Surrogate-model predictions

surrogate DFT-HSE06 predicts that a defect pair of oxygen in an interstitial position and a boron dopant on a carbon site in zinc-blende SiC has an association energy (B_{C}^{0} + O_{i}^{+1} ⇌ (B_{C}-O_{i})^{+1}, positive = bound) of 2.51 eV.
ML-predicted DFT-HSE06 gives In on Hf's site next to interstitial N in monoclinic HfO2 (P21/c) an association energy (Fermi level at the host's own trapped hole's level, positive = bound) of 0.65 eV.